Calculated results with some random noise added

compound, space group, system, theory, remark, result
alpha-aluminum(III) oxide, -, Zn-for-Al substitution paired with a La-for-Al substitution, approximate HSE, -, transition level above valence band (+1/0) 0.64 eV
w-aluminium nitride, -, Zn-for-Al substitution paired with a Be-for-Al substitution, approximate HSE, -, transition level above valence band (+1/0) -0.14 eV
HfZrO4 (hafnium zirconate), No. 7, "Ta-for-Hf substitution, an ordered alloy", approximate HSE, some electrons of Ta_Hf(-3) may be the host's own, transition level above valence band (-1/-3) 5.4 eV
baddeleyite-type hafnium(IV) oxide, -, vacant O site paired with a Nb-for-Hf substitution, approximate HSE, -, transition level above valence band (+3/+2) 3.25 eV
β-Si3N4, P63/m, C on N's site next to Ti on Si's site, approximate HSE, -, transition level above valence band (0/-1) 1.63 eV
wurtzite zinc monoxide, -, Sn-for-Zn substitution paired with an In-for-Zn substitution, approximate HSE, -, transition level above valence band (+2/+1) 1.55 eV
HfSiO4, I41/amd, O vacancy, approximate HSE, -, transition level above valence band (0/-2) 6.52 eV
C (carbon), No. 227, P on a lattice site, approximate HSE, -, transition level above valence band (+1/0) 4.79 eV